Machine-learning estimates, not calculations

[ML-estimated r²SCAN+rVV10] orthorhombic CrB(010) on cubic LaMg2(100): interfacial work of separation = 2.62 J/m2
[ML-estimated r²SCAN+rVV10] Rh(001) deposited on NiSi2(110) (remark: this method has passed no lab check, and failed one on pairs that react): interfacial work of separation = 4.71 J/m2